Predictions of a model fitted to DFT (not calculations)

SnZn₂ScMg₉ (space group P4/mmm, tetragonal) was studied in ML-r2SCAN (remark: without LO-TO splitting), where its maximum zone-center phonon frequency (no LO-TO splitting) equals 285 cm^-1.

Within ML-r²SCAN+rVV10, Ge₀.₈Sn₀.₂O₂ glass (remark: a learned potential made the glass) is found to have a ρ of 4.2 g/cm3.